Re(0001)/Ta2O5(111) interface by ML-r2SCAN+rVV10 (remark: this method failed a lab check) => work of separation (WoS) 1.50 J/m²
RuAl(110)/Ti-terminated Ti3SiC2(0001) interface by ML-r2SCAN+rVV10 (remark: this method failed a lab check) => work of separation (WoS) 4.98 J/m²